Surrogate-model predictions

surrogate HSE gives the Cr-N pair (Cr_i–N_O) in monoclinic hafnium oxide a binding energy (positive if they attract) (N_O(-1) + Cr_i(-2) → N_O–Cr_i(-3)) of -0.22 eV.